Approximate values from a learned model (not simulated directly).

ML-r2SCAN gives amorphous Co₄₃B₃₈Hf₁₉ (remark: a learned potential made the glass; the modulus is about 15% above a fully relaxed glass's) a Young's modulus (Y) of 207 GPa.